These calculated values have been blurred a little, so none is exact

When the C_N–C_N center in c-BN is calculated with approximate HSE, the donor level (+/0) above E_v is 0.12 eV.
When the Oᵢ–S_O center in alpha-quartz SiO₂ (space group P3₂21) is calculated with approximate HSE, the transition level (0/2-) above E_v is 5.91 eV.
We ran approximate HSE on the Si_Zr–N_O center in monoclinic ZrO₂ (remark: N_O–Si_Zr(+4) has rearranged away from the named sites) and found that its transition level (4+/3+) above E_v is 0.83 eV.
When La on Hf's site next to interstitial H in HfZrO4 (space group Pc) (an ordered alloy) is calculated with approximate HSE, the transition level (0/2-) above E_v is 4.39 eV.
When Mg on Ti's site next to Sc on Ti's site in tetragonal SrTiO3 (space group I4/mcm) is calculated with approximate HSE (remark: sensitive to the host's soft mode; the perfect host can distort, which the reference lacks; Mg_Ti–Sc_Ti(0) has rearranged away from the named sites; the host may rearrange around Mg_Ti–Sc_Ti(0); Mg_Ti–Sc_Ti(-1) has rearranged away from the named sites; the host may rearrange around Mg_Ti–Sc_Ti(-1)), the acceptor level (0/-) above E_v is -0.4 eV.
When the V_O–C_Al center in corundum (Al₂O₃) is calculated with approximate HSE (remark: C_Al–v_O(-2) can rearrange into a lower defect; C_Al–v_O(-4) can rearrange into a lower defect; C_Al–v_O(-4) may not be converged; C_Al–v_O can rearrange into a lower defect; the host may rearrange around C_Al–v_O(-4)), the transition level (2-/4-) above E_v is 6.88 eV.
We ran approximate HSE on Ca on Hf's site next to La on Hf's site in monoclinic HfO2 (space group P21/c) (remark: the host may rearrange around Ca_Hf–La_Hf(-1)) and found that its transition level (-/3-) above E_v is 1.9 eV.
We ran approximate HSE on the point defect Cᵢ in diamond (C) and found that its donor level (+/0) above E_v is 0.65 eV.
When the Ga_Ge–Al_Ge center in tetragonal GeO₂ is calculated with approximate HSE, the acceptor level (0/-) above E_v is 0.36 eV.
When the V_Zn–Cl_S center in zincblende ZnS (space group F4̄3m) is calculated with approximate HSE (remark: the host may rearrange around Cl_S–v_Zn(+1)), the transition level (+/-) above E_v is 0.58 eV.
We ran approximate HSE on Zr on Al's site next to Zr on Al's site in wurtzite AlN (space group P63mc) and found that its acceptor level (0/-) above E_v is 4.29 eV.
We ran approximate HSE on the Ga_Sn–F_O center in tetragonal SnO and found that its transition level (2+/0) above E_v is 0.29 eV.
We ran approximate HSE on the C_O–Be_Ga center in beta-Ga₂O₃ (space group C2/m) and found that its transition level (3+/+) above E_v is 3.13 eV.
We ran approximate HSE on the Be_B–As_B center in cubic BAs and found that its donor level (+/0) above E_v is 1.15 eV.
When the V_Si–Ge_Si center in beta-Si₃N₄ is calculated with approximate HSE (remark: Ge_Si–v_Si can rearrange into a lower defect), the double acceptor level (-/2-) above E_v is 1.92 eV.
We ran approximate HSE on the point defect W_In in monoclinic indium gallium zinc oxide InGaZnO₄ (space group P2/m) (ordered alloy) and found that its double donor level (2+/+) above E_v is 2.22 eV.
We ran approximate HSE on As on Si's site next to Pt on Si's site in diamond cubic Si (space group Fd-3m) and found that its donor level (+/0) above E_v is 1.44 eV.
When the Ga_As–C_As center in ZB GaAs is calculated with approximate HSE, the donor level (+/0) above E_v is 0.24 eV.
When the Hᵢ–B_Si center in zincblende Si₀.₅Ge₀.₅ (ordered alloy) is calculated with approximate HSE (remark: B_Si–H_i(0) can rearrange into a lower defect; B_Si–H_i(-2) can rearrange into a lower defect; at or just beyond a band edge in HSE06), the transition level (0/2-) above E_v is 1.24 eV.